Output of a DFT surrogate for real and hypothetical materials (not first-principles results)

ML-r2SCAN+rVV10 run on Sc3SnTe2 (Immm) (remark: without LO-TO splitting) finished: highest phonon wavenumber at q = 0 (without LO–TO splitting) = 226 cm-1
ML-r2SCAN+U run on VBa₂TeO₆ (Fm-3m, No. 225) (remark: without LO-TO splitting) finished: highest phonon wavenumber at q = 0 (without LO–TO splitting) = 669 cm-1
ML-DFT (r2SCAN) run on LiPtSn (F-43m) (remark: without LO-TO splitting) finished: highest phonon wavenumber at q = 0 (without LO–TO splitting) = 291 cm-1
ML-DFT (r2SCAN) run on Sc4Te3SeS2 (R-3m) (remark: without LO-TO splitting) finished: highest phonon wavenumber at q = 0 (without LO–TO splitting) = 327 cm-1
ML-HSEsol run on Cd₂Zn₄Si₃Ge₃P₁₂ (P2, No. 3) (remark: without LO-TO splitting) finished: highest phonon wavenumber at q = 0 (without LO–TO splitting) = 501 cm-1
ML-DFT (r2SCAN) run on Ni₂CO₃F₂ (Pbcn, No. 60) (remark: without LO-TO splitting) finished: highest phonon wavenumber at q = 0 (without LO–TO splitting) = 1627 cm-1
ML-DFT (r2SCAN) run on MgN₂ (I4/mmm, No. 139) (remark: without LO-TO splitting) finished: highest phonon wavenumber at q = 0 (without LO–TO splitting) = 1811 cm-1
ML-DFT (r2SCAN) run on RbScHLaP2O9 (P-1) (remark: without LO-TO splitting) finished: highest phonon wavenumber at q = 0 (without LO–TO splitting) = 2977 cm-1
ML-r2SCAN+rVV10 run on CrBa₂Se₄ (Pnma, No. 62) (remark: without LO-TO splitting) finished: highest phonon wavenumber at q = 0 (without LO–TO splitting) = 355 cm-1
ML-r2SCAN+rVV10 run on BaBi2S4 (R-3m) (remark: without LO-TO splitting) finished: highest phonon wavenumber at q = 0 (without LO–TO splitting) = 274 cm-1
ML-r2SCAN+rVV10 run on RbCs₃OCl₂ (Immm, No. 71) (remark: without LO-TO splitting) finished: highest phonon wavenumber at q = 0 (without LO–TO splitting) = 295 cm-1
ML-r2SCAN+rVV10 run on GaTcO₄·3H₂O (P6₃mc, No. 186) (remark: without LO-TO splitting) finished: highest phonon wavenumber at q = 0 (without LO–TO splitting) = 3775 cm-1